{"compound": "Ru dissolved in Ir at 900 K", "method": "ML-r2SCAN meta-GGA", "free energy of segregation to grain boundaries [eV]": -0.06}
{"compound": "AlGaAs2(001)/LaSn3 interface", "method": "ML-r2SCAN meta-GGA", "interface energy [J/m²]": 0.05}
{"compound": "non-crystalline 38.6Y2O3-42.5SiO2-18.9Ta2O5 (mol%)", "method": "ML-HSE06 hybrid DFT", "remark": "a learned potential made the glass", "estimated gap with tail states [eV]": 5.19}
{"compound": "Cs8SnSb4", "space_group": "Fd-3m", "system": "(331) surface", "method": "ML-r2SCAN+rVV10", "surface energy [J/m²]": 0.25}
{"compound": "non-crystalline Sn0.39Si0.32Sr0.29O1.513N0.132", "method": "ML-r2SCAN+rVV10", "remark": "a learned potential made the glass", "formation energy [eV/atom]": -2.44}
{"compound": "BFeAg2", "space_group": "I4/mmm", "method": "ML-r2SCAN+rVV10", "plasma frequency [eV]": 3.68}
{"compound": "InAlTe3", "space_group": "Cc", "system": "nitrogen atom occupying a tellurium lattice site", "method": "ML-r2SCAN+rVV10 with HSE06 band edges", "remark": "further charges may be stable", "transition level above valence band (0/-1) [eV]": 0.08}
{"compound": "As3Se4", "space_group": "R-3", "system": "V_{Se} migration, path: the easiest", "method": "ML-r2SCAN on a learned potential's paths", "migration barrier [eV]": 0.77}
{"compound": "ScCu", "space_group": "Pm-3m", "method": "ML-r2SCAN+rVV10", "formation energy [eV per atom]": -0.27}
{"compound": "HfO2 (hafnium oxide)", "space_group": "P21/c", "system": "interstitial magnesium atom", "method": "an ML model of the study of a defect (r2SCAN, against HSE06's band edges)", "remark": "further charges may be stable", "defect's formation energy in mid-gap, under the growth that favours it [eV]": 0.02}
{"compound": "CuZn(110) on TiAl-ended Ti3AlC(111) (antiperovskite structure)", "method": "ML-r2SCAN+rVV10", "remark": "this method failed a lab check", "work of separation [J/m²]": 3.73}
{"compound": "Zr5Ge3 on BeTe(001)", "method": "ML-r2SCAN with HSE06 band edges", "remark": "this method failed a lab check", "electron barrier [eV]": 1.63}